ML estimates (not first-principles results)

## (001) TlTa2AuTe2O12 surface in P-1, No. 2
ML-RPBE results
adsorption energy of N by RPBE: 2.77 eV

## C20H16Br2CuN8S2 in P-1, No. 2
ML-r2SCAN+rVV10 results
mean electron mass: 17.8 electron masses

## Hf4GaB2Rh in Pm-3m, No. 221
ML-r2SCAN results
predicted band gap: 0.00 eV

## KYP2O7 in Cmcm, No. 63
ML-HSE06 results
electronic permittivity: 2.45

## barite (BaSO4), point defect Na_Ba
ML-r2SCAN with HSE06 band edges results
remark: further charges may be stable
transition level above valence band (0/-1): 1.52 eV

## Cu3ZrTa3O11 in Cc
ML-r2SCAN+U results
bulk modulus: 188 GPa

## CsAl2Sb (cesium aluminum antimonide) in C2/m, No. 12, (001)-oriented surface
ML-r2SCAN+rVV10 results
work function: 1.87 eV

## CuAlZrS4 (copper aluminum zirconium sulfide) in P4122, No. 91
ML-r2SCAN and HSE06 results
static permittivity: 18.4